Learned estimates of DFT results for real and hypothetical materials

ML-r²SCAN predicts that RuW/a-HfSiO4 (remark: a learned potential made the glass; this method failed a lab check) has a WF_eff of 4.38 eV.
ML-r²SCAN predicts that crystalline AlW/a-Al2O3 (remark: a learned potential made the glass; this method failed a lab check) has a WF_eff of 3.88 eV.
ML-r²SCAN predicts that Sc3Pd12Bi (C2/m, No. 12) has a bulk elastic modulus of 153 GPa.
ML-r2SCAN+rVV10 predicts that amorphous Sn0.68Ga0.25Te0.07O1.875 (remark: a learned potential made the glass) has a formation energy E_f of -1.77 eV atom⁻¹.
ML-r2SCAN+rVV10 gives the NbC(110)–CuPd(110) interface (remark: this method failed a lab check) a W_sep of 3.75 J/m².
ML-r²SCAN gives Ti4NbMn5 (P4/mmm, No. 123) a bulk elastic modulus of 112 GPa.
ML-r2SCAN+rVV10 predicts that monolayer SnO on MoSi2(110) has a work of adhesion W_adh for rigid separation of 1.30 J/m².
ML-r²SCAN predicts that ScMgIn6 (P4/mmm, No. 123) has an enthalpy of formation of -0.20 eV atom⁻¹.
ML-r²SCAN predicts that the (110) surface of GeTe (Fm-3m) has an Ead of H using r²SCAN of 0.71 eV.
ML-r2SCAN+rVV10 predicts that GdTeBr (Pmmn, No. 59) has an electron band mass of 2.9 mₑ.
ML-r2SCAN with HSE06 band edges predicts that the v_O defect in MgV2O4 (P-1, No. 2) (remark: further charges may be stable) has an acceptor ionization energy (0/−) of 2.26 eV.
ML-r2SCAN with HSE06 band edges gives YGa on InP(001) (remark: this method failed a lab check) an n-type Schottky barrier height of 0.10 eV.
ML-r2SCAN with HSE06 band edges gives the V_Ba defect in Ba3ZrTh2O9 (P21/c, No. 14) (in the growth that favours it most) (remark: further charges may be stable) an E_form (EF at midgap) of -0.23 eV.
ML-r²SCAN gives amorphous In0.67Ga0.18Ge0.1Al0.05O1.55 (remark: a learned potential made the glass) a DC dielectric constant of 14.3.
ML-HSE predicts that Be2Mn4Sn2SiO14 (P21) has an enthalpy of formation of -2.12 eV atom⁻¹.
ML-r2SCAN+rVV10 gives amorphous Zr0.62La0.32Ti0.06O1.84 (remark: a learned potential made the glass) a Young's modulus of 114 GPa.
ML-r2SCAN+rVV10 gives the Bi2O2Se(101)/K2S3(100) interface, coincidence cell 4 (remark: this method failed a lab check) a W_sep of 0.34 J/m².
ML-r2SCAN+rVV10 with HSE06 band edges predicts that the β-gallia-structured Ga2O3(010)–Rh(111) interface has an n-type Schottky barrier height of 1.39 eV.
ML-r²SCAN predicts that Ca7In7Ga8Co8Au14 (C2/m, No. 12) has a bulk elastic modulus of 86 GPa.
ML-r²SCAN predicts that amorphous Si0.48La0.41Ti0.11OxNy (N/(N+O) = 0.11) (remark: a learned potential made the glass) has a predicted gap with tail states of 2.97 eV.
ML-HSE gives Er3AlC3 (Pmma) (remark: 4f levels left out) a predicted energy band gap of 0.00 eV.
ML-r2SCAN+rVV10 predicts that Ca2MgP2 (Cmc21, No. 36) has a bulk elastic modulus of 54 GPa.
ML-r2SCAN+rVV10 predicts that Fm-3m PtIn2(111) on P63/mmc Ti2AlC(0001) (remark: this method failed a lab check) has a W_sep of 3.16 J/m².
ML-r2SCAN+rVV10 gives the Hf3Te2 homobilayer (remark: this method failed a lab check) a work of separation W_sep of 0.459 J/m².